A machine-learned model estimated all of the following values to approximate the stated functional; they are not calculations or measurements. Some random noise has been added.

For the C-on-Te substitution directly beside Al at a site normally held by Zn in zinc-blende ZnTe (remark: all defects neutral), we find the surrogate HSE06 defect-pair binding energy to be 2.86 eV.
In the case of the defect in Si made by adding interstitial Zr to a vacant site bordered by two Sb in substitutional positions, the trap binding energy (last interstitial only, all species neutral, positive if trapped) from surrogate HSE06 is 2.54 eV.
For Mo(110) on TiO2-ended cubic perovskite-type SrTiO3(001) with 0.78 ML of B trapped beneath the film (remark: this method failed a lab check: a work of adhesion's change between two substrates), the work of separation (relaxed, with the impurity staying on whichever surface gives the lower energy) at the surrogate r2SCAN+rVV10 level of theory is 2.2 J/m².
The surrogate r2SCAN data give the segregation energy per atom (most stable interface position minus a position inside the semiconductor) for an interface between Ta3Au and Si(110) containing the Se-on-Si substitution (remark: an idealized interface) as -2.6 eV.
Result for the 1NN complex of the Ni_Ge substitutional defect with the Ta_Ge substitutional defect in SiGe, ordered as zinc blende (the real alloy is random), surrogate HSE06 level, pairing energy (isolated neutral defects minus neutral pair, positive if bound): 1.1 eV.
Checked the surrogate r2SCAN segregation energy (negative when the best interface site is more stable than a site inside the semiconductor) for the Sb-on-Si substitution at the junction of PdSn4 and Si(110) (remark: an idealized interface) and got -1.0 eV.
The capture energy (drop in energy on adding one neutral interstitial to the neutral cluster) that surrogate HSE06 assigns to Co at an interstitial site bound to a vacancy whose nearest neighbours include one Al in germanium is 3.0 eV.
Method: surrogate HSE06; property: pair binding energy (neutral charge states, negative if unbound); structure: the nearest-neighbour configuration of a single Ru atom replacing La and a single La vacancy in hexagonal La2O3; value: 0.8 eV.
With surrogate r2SCAN, the minimum segregation energy (interface minus semiconductor interior, at the most favourable site) for Sb substituting for Ge at the boundary between Ge(001) and a film of Ca5Si3 (remark: an idealized interface) is -1.5 eV.
For a system consisting of an overlayer of TiAl(101) on Pd-ended delafossite-type PdCoO2(0001) with O at an areal density of 2.9 nm^-2 at the buried interface (remark: not checked against measurements), the surrogate r2SCAN separation energy per unit area (after relaxation, impurity kept on the side that minimizes the energy) is about 4.2 J/m2.
With exchange and correlation described by surrogate HSE06, the neutral-pair binding energy for one Pt atom in place of a host Ge atom directly beside one vanadium atom in an interstitial position in SiGe, ordered as zinc blende (the real alloy is random) is 1.83 eV.
Applied to the Au(111)/ζ-Fe2N-type W2C(111) interface with Cl at a coverage of 1/4 ML (remark: this method has passed no lab check, and failed one on pairs that react), surrogate r2SCAN+rVV10 gives the work of separation (relaxed separated slabs minus the joined interface, per unit area, with the impurity on its preferred side) as 1.5 J/m2.
With the surrogate r2SCAN functional, the dopant segregation energy (best interface site relative to the semiconductor interior, negative if the interface is preferred) for substitutional Ga on the Si site sitting between the EuSi2 film and the Si(001) surface (remark: an idealized interface) works out to -1.6 eV.
Result for Li(110) bonded to AlN(11-20) (wurtzite structure) with Cl at 3.7 atoms per nm² in between (remark: not checked against measurements), surrogate r2SCAN level, relaxed separation work (lower of the values for leaving the impurity on the film or on the substrate): about 1.1 J/m².
For amorphous Y2O3 on SiGe(001) with a substitutional As atom at the interface (remark: an idealized interface; a learned potential made the glass), we find the surrogate r2SCAN interface segregation energy (lowest-energy interface site minus semiconductor bulk site) to be -0.75 eV.
At the surrogate HSE06 level, the binding energy (separated minus paired, all defects neutral) for the nearest-neighbour configuration of the Li_i defect and Re substituting for Si in SiGe (F-43m) is 1.55 eV.
Our surrogate r2SCAN estimate of the work of separation (relaxed, with the impurity staying on whichever surface gives the lower energy) for an overlayer of In(101) on caesium chloride-type RuSi(110) with an amount of C equivalent to 1.27 ML at the buried interface (remark: not checked against measurements) is 1.2 J/m2.
For a system consisting of Mg at a site normally held by Al and C substituting for O on neighbouring sites in Al2O3 (C2/m), the surrogate HSE06 pair binding energy (neutral charge states, negative if unbound) is 0.8 eV.
